Machine-learning estimates, not calculations

Formula	Theory	Remark	W_sep [J m-2]
W (110)/HfN (001) (rock salt type) stack	ML-estimated r²SCAN+rVV10	this method has passed no lab check, and failed one on pairs that react	3.83
Au (111) [Fm-3m] covered by Nb3Ge (111) [Pm-3n]	ML-estimated r²SCAN+rVV10	-	3.35